Estimates, from a fitted model

Columns: ML-estimated bulk modulus [GPa]; ML-estimated mean atomic volume [Å³]; ML-estimated Debye temperature θ_D [K]; ML-estimated room-temperature thermal conductivity [W m⁻¹ K⁻¹]
Cd$_{2}$VPO$_{7}$ = 90 12.9 370 2.41
SrNi$_{2}$As$_{1.916}$P$_{0.084}$ [I4/mmm] = 60 18.2 250 16.7
SmSb0.6Te1.4 = 60 30 220 8.6
Lu$_{8}$Se [P$\bar{6}$2m] = 55 28 180 7.6
ReN3 [Pm-3m] = 140 11.4 390 38.0
Ag0.7Sb0.3 = 76 19.9 180 24.8
Bi$_{2}$Sn$_{2}$Se$_{7}$ = 38 28 180 0.86
Al$_{6}$Sr$_{3}$H$_{4}$Se$_{6}$O$_{26}$ = 53 12.6 400 1.61
Ca$_{2}$Si$_{0.04}$N$_{0.96}$ = 45 24 320 41.8
CrGe$_{0.1425}$Sb$_{0.8075}$ = 80 18.7 300 2.55
HgAsI$_{2}$Cl$_{3}$ = 13 32 120 0.417
Al$_{3}$PC = 120 14.6 630 9.3
GdO$_{4}$ = 80 12.9 340 2.90
Ni5Si3 = 190 11.3 460 20.7
Fe$_{1.1}$Ni$_{1.9}$P = 190 11.2 380 5.8
Y$_{2}$NiO$_{4}$ = 150 12.1 440 3.62
SrCO$_{2}$ = 57 14.6 320 2.78
Ga$_{2}$O$_{5}$ [I4/m] = 100 11.6 470 5.8
Ca$_{2}$OSb$_{2}$Zn$_{2}$ [P6$_{3}$/mmc] = 56 22 270 1.74
Ba$_{2}$CaTl$_{2}$Ni$_{2}$O$_{8}$ = 110 14.3 300 1.83
AsCaFNi = 78 16.1 310 4.54
Rh$_{2}$InLu = 160 17.3 300 68
Ca$_{3}$Be$_{2}$Si$_{4}$Al$_{2}$O$_{16}$ = 140 10.5 730 3.30
Mn$_{2.79}$Sn$_{1.21}$ = 64 16.3 280 3.79
Li$_{6}$H$_{10}$O$_{5}$ = 24 7.9 570 5.8
CoSeH2O5 = 47 10.7 360 2.29
FeZr$_{4}$Br$_{3}$N$_{4}$O$_{11}$ = 46 17.1 280 2.38
Fe$_{2}$CeP$_{2}$ = 100 15.4 410 5.1
Zn$_{2}$Mg$_{3}$O$_{7}$ = 140 10.2 600 5.5
Sr$_{2}$Al$_{0.9}$Mn$_{1.1}$O$_{5}$ = 130 13.1 470 3.46
Cs3CuGeH9 = 12 18.5 180 0.83
TePt$_{0.05}$O$_{0.95}$ = 38 19.4 210 2.68